At the ML-r2SCAN+U shifted to the HSE06 gap level, magnesium zirconium tungsten oxide (MgZrWO₆) (P-31c, No. 163) shows a n_o(589 nm) of 2.3.
At the ML-r2SCAN shifted to the HSE06 gap level, GeTa₂O₆ (R3m, No. 160) shows a n_o(589 nm) of 2.3.